Note: every value here is a machine-learned estimate of the named method's result; none was calculated or measured. Some random noise has been added.

Note that the estimated HSE06 defect-pair binding energy (all species neutral, positive for attraction) for hafnium at a site normally held by Mo next to an empty Se lattice site in ML MoSe2 is about 1.7 eV.
The estimated HSE06 result for the pairing energy (neutral pair from neutral constituents, positive means attraction) of the Co-N pair (CoCa–NF) in fluorite calcium fluoride is about 6.8 eV.
Result for Cl on F's site next to interstitial Cu in CaF2 (Fm-3m), estimated HSE06 level, binding energy E_b for neutral defects (positive if bound): 0.04 eV.
The estimated HSE06 result for the complex binding energy for neutral defects (> 0 is attractive) of the germanium–ruthenium complex (Ge<sub>Al</sub>–Ru<sub>i</sub>) in rhombohedral perovskite LaAlO<sub>3</sub> is 0.27 eV.
Method: estimated HSE06; property: complex binding energy (isolated defects minus complex) for neutral defects; structure: a N substitutional on Sb paired with an interstitial vanadium atom in gallium(III) antimonide (GaSb); value: 2.2 eV.
We report the estimated HSE06 pair binding energy (neutral charge states, negative if unbound) for a complex of an adsorbed ruthenium atom and a vacant S site at nearest-neighbour separation in ML WS2 as about 3.3 eV.
Note on a defect pair of Ga at the Ge position and Se at the O position in rutile GeO2: binding energy (positive if they attract) (between neutral defects) with estimated HSE06 is 0.6 eV.
Next is the first-neighbour pair formed by an extra nitrogen atom on the monolayer and the cobalt adatom in ML WS2, where estimated HSE06 puts the pair binding strength (energy by which the neutral pair lies below its separate neutral constituents) at about 2.6 eV.
The estimated HSE06 functional places the binding energy of the complex for neutral defects (energy released on pairing) for an interstitial Ta atom complexed with an interstitial Hf atom in anatase titanium dioxide at about -0.8 eV.
When a single iron adatom paired with the Mg_Mo substitutional defect at nearest-neighbour distance in ML MoSe2 is treated with estimated HSE06, the neutral-state binding energy is 2.7 eV.
We report the estimated HSE06 defect-defect binding energy for a complex of an added nitrogen atom on top of the layer and carbon occupying one Se site at nearest-neighbour separation in ML WSe2 (remark: all defects neutral) as about 2.4 eV.
Density functional theory with estimated HSE06 puts the binding energy (positive if they attract) (between neutral defects) for the (S_{C}–B_{Si}) defect complex in 4H-silicon carbide at 4.53 eV.
For a system consisting of the phosphorus–hydrogen complex (P(B)–H(i)) in cubic BAs (F-43m), the estimated HSE06 binding energy (positive if they attract) (between neutral defects) is about 1.5 eV.
Next is the Mo-Zr pair (Mo_i–Zr_i) in antiferrodistortive SrTiO3, where estimated HSE06 puts the binding energy E_b (isolated defects minus complex) for neutral pair from neutral constituents at 0.3 eV.
For the F_Sb–Fe_i pair in gallium antimonide, the pair binding energy for neutral pair from neutral constituents (positive means attraction) expected from estimated HSE06 is about 2.2 eV.
For C on N's site next to interstitial Li in wurtzite AlN (P63mc), the estimated HSE06 binding energy of the complex for neutral pair from neutral constituents (energy released on pairing) is 4.6 eV.
For an extra gold atom on the monolayer adjacent to the tellurium-on-S substitution in ML WS2, estimated HSE06 gives the neutral-pair binding energy (positive when the pair is more stable than its separate neutral parts) as about 0.29 eV.
